Estimated by a model fitted to DFT

| Compound | Method | Remark | Result |
|---|---|---|---|
| RuSi(110)–K(110) interface | estimated r²SCAN+rVV10 | this method has passed no lab check, and failed one on pairs that react | interface separation energy 1.14 J/m^2 |
| Cs(100) [Im3̄m] covered by RuAl(100) [Pm3̄m] | estimated r²SCAN+rVV10 | - | work of separation per unit area 1.5 J/m^2 |
| Ag₂BaS₂(101̄1) [P3̄m1] covered by RuO₂(101) [P4₂/mnm] | estimated r²SCAN+rVV10 | this method failed a lab check: work of separation | work of separation per unit area 0.74 J/m^2 |
| Cu₂HgGeS₄(110) [I4̄2m] covered by NbIr₃(100) [Pm3̄m] | estimated r²SCAN+rVV10 | this method failed a lab check: work of separation | work of separation per unit area 2.88 J/m^2 |
| Ti₂InN(0001) [P6₃/mmc] covered by ScGe(111) [Cmcm] | estimated r²SCAN+rVV10 | - | work of separation per unit area 3.4 J/m^2 |
| Sc₂Te₃(001) [Fddd] covered by Ag₃PO₄(110) [P4̄3n] | estimated r²SCAN+rVV10 | - | work of separation per unit area 1.18 J/m^2 |
| SrAg₅(0001) [P6/mmm] covered by Co(0001) [P6₃/mmc] | estimated r²SCAN+rVV10 | - | work of separation per unit area 2.52 J/m^2 |
| Sr₂PdO₃(001) [Immm] covered by CuGaSe₂(110) [I4̄2d] | estimated r²SCAN+rVV10 | - | work of separation per unit area 0.57 J/m^2 |
| P6/mmm La10Si8O3(10-10) on I4/mcm Ir3Si(101) | estimated r²SCAN+rVV10 | - | work of separation per unit area 3.65 J/m^2 |
| P63/mcm Hf5Al3N(10-10) on Pnma SrRuO3(010) | estimated r²SCAN+rVV10 | - | work of separation per unit area 4.35 J/m^2 |
| Pm-3m TmAu(110) on Pnma LaLuO3(001) | estimated r²SCAN+rVV10 | this method failed a lab check: work of separation | work of separation per unit area 1.96 J/m^2 |
| Nb₃Si₂(110) [P4/mbm] covered by NbRh₃(110) [Pm3̄m] | estimated r²SCAN+rVV10 | - | work of separation per unit area 5.43 J/m^2 |
| Pm-3m TaIr3(100) on Fdd2 PtF4(010) | estimated r²SCAN+rVV10 | this method failed a lab check: work of separation | work of separation per unit area 4.22 J/m^2 |
| Sb₂Te(0001) [P3̄m1] covered by Bi₂Ru₂O₇(111) [Fd3̄m] | estimated r²SCAN+rVV10 | - | work of separation per unit area 0.71 J/m^2 |
| HfMo₂(110) [Fd3̄m] covered by Ni₃Si(100) [Pm3̄m] | estimated r²SCAN+rVV10 | - | work of separation per unit area 5.2 J/m^2 |
| Ag₂SeO₄(011) [Fddd] covered by Cu₂O(110) [Pn3̄m] | estimated r²SCAN+rVV10 | - | work of separation per unit area 1.56 J/m^2 |